1. Ga$_2$O$_2$(IrO$_3$) (Aem2, No. 39), (100) surface plane, from the bulk band edges: ML-r2SCAN+rVV10 conduction band minimum below the vacuum level 5.61 eV